Calculated results with some random noise added

crystal	symmetry	case	functional	remark	result
HfO2	-	N_O bound to a nearest-neighbour O vacancy with charge +1, polar orthorhombic	approximate r2SCAN	-	activation energy for migration (along [0 0 1]) 1.07 eV
zinc-blende GaP	-	C in interstitial configuration, q = 0	approximate HSE06	-	migration barrier (in all three dimensions) 0.63 eV
InP	F-43m	diffusing Pt interstitials in the 0 charge state, zinc-blende	approximate r2SCAN	-	energy barrier for diffusion (excluding formation) (in all three dimensions) 1.07 eV
TiSi2	-	mobile interstitial N, C54	approximate r2SCAN	-	migration energy (along [0 1 1]) 0.86 eV
rutile SnO2	-	C_i with charge +4	approximate HSE06	-	migration barrier (along [0 0 1]) 0.93 eV
wurtzite ZnO	-	vanadium interstitial migration, q = +3, unpaired electrons: 2	approximate r²SCAN	In r2SCAN a form with the displaced host atom further from the guest, or the host further rearranged, lies up to 0.3 eV below the lowest compact form	migration barrier for 3D diffusion 1.48 eV
WS2	P63/mmc	Fe interstitial [0], bulk 2H, unpaired electrons: 2	approximate r2SCAN	-	activation energy for migration (within the (0 0 1) plane) 0.66 eV
Si2N2O	-	mobile interstitial Co carrying total charge 0, orthorhombic, unpaired electrons: 1	approximate r2SCAN	-	migration barrier (along [0 0 1]) 0.72 eV